compound  method  remark  formation energy relative to the pure elements [eV per atom]
non-crystalline As0.64Te0.36  ML-r2SCAN+rVV10  a learned potential made the glass  0.13
amorphous Si62Sr38 oxide  ML-r2SCAN+rVV10  a learned potential made the glass  -3.15
non-crystalline In0.65Te0.35O1.68  ML-r2SCAN+rVV10  a learned potential made the glass  -1.61
non-crystalline Te0.8Si0.2Ox  ML-r2SCAN+rVV10  a learned potential made the glass  -1.43
non-crystalline Al0.57Si0.29Ca0.14O1.57  ML-r2SCAN+rVV10  a learned potential made the glass  -3.18
non-crystalline La0.75Ga0.25Ox  ML-r2SCAN+rVV10  a learned potential made the glass  -3.31
non-crystalline SnGaInOx (Sn:Ga:In = 79:16:5)  ML-r2SCAN+rVV10  a learned potential made the glass  -1.77
non-crystalline Sr0.44Al0.3Ca0.26O1.15  ML-r2SCAN+rVV10  a learned potential made the glass  -3.17
amorphous Si79Y12Ta9 oxide  ML-r2SCAN+rVV10  a learned potential made the glass  -3.06
a-Fe0.66Nb0.16P0.1B0.08  ML-DFT-r2SCAN  a learned potential made the glass  -0.05
amorphous Ge14Sb12Se74  ML-r2SCAN+rVV10  a learned potential made the glass  -0.11
non-crystalline Al0.31Si0.25B0.23P0.21O1.84  ML-r2SCAN+rVV10  a learned potential made the glass  -2.80
amorphous Mo46Mg45La9 oxynitride with 36% N  ML-r2SCAN+rVV10  a learned potential made the glass  -2.13
amorphous S71Ga16Zn13 oxide  ML-r2SCAN+rVV10  a learned potential made the glass  -1.84
non-crystalline aluminum titanium zirconium oxynitride (Ti/(Al+Ti+Zr) = 0.29, Zr/(Al+Ti+Zr) = 0.27, N/(N+O) = 0.11)  ML-r2SCAN+rVV10  a learned potential made the glass  -3.15
non-crystalline Hf0.69Si0.23Mg0.08O1.92  ML-r2SCAN+rVV10  a learned potential made the glass  -3.49
non-crystalline Si0.63P0.3Y0.07O2.12  ML-r2SCAN+rVV10  a learned potential made the glass  -2.82
non-crystalline Hf0.86La0.11Si0.03O1.94  ML-r2SCAN+rVV10  a learned potential made the glass  -3.73
amorphous Ge14Te44Se42  ML-r2SCAN+rVV10  a learned potential made the glass  -0.01
non-crystalline Hf0.53Lu0.26Al0.21O1.77  ML-r2SCAN+rVV10  a learned potential made the glass  -3.65
a-Fe0.85B0.06Zr0.06Si0.03  ML-DFT-r2SCAN  a learned potential made the glass  0.06
non-crystalline W0.52Sb0.48  ML-r2SCAN+rVV10  a learned potential made the glass  0.37
amorphous B79N21 at 1.775 g/cm³  ML-r2SCAN+rVV10  a learned potential made the glass  -0.12
non-crystalline silicon boron aluminum oxynitride (B/(Si+B+Al) = 0.2, Al/(Si+B+Al) = 0.19, N/(N+O) = 0.34)  ML-r2SCAN+rVV10  a learned potential made the glass  -2.20
amorphous Bi70Zr30 oxide  ML-r2SCAN+rVV10  a learned potential made the glass  -2.09
amorphous P62Ta38 oxide  ML-r2SCAN+rVV10  a learned potential made the glass  -2.56
a-Al0.57B0.36Sc0.07  ML-DFT-r2SCAN  a learned potential made the glass  -0.09
amorphous Nb44Ti36Si20 oxide  ML-r2SCAN+rVV10  a learned potential made the glass  -3.00
amorphous Hf66Mg18B16  ML-DFT-r2SCAN  a learned potential made the glass  0.00
non-crystalline Ti0.39Hf0.26Zr0.2La0.15O1.93  ML-r2SCAN+rVV10  a learned potential made the glass  -3.59
non-crystalline Se0.36Hf0.24S0.24Zr0.16  ML-r2SCAN+rVV10  a learned potential made the glass  -1.48
amorphous As35La65  ML-r2SCAN+rVV10  a learned potential made the glass  -1.03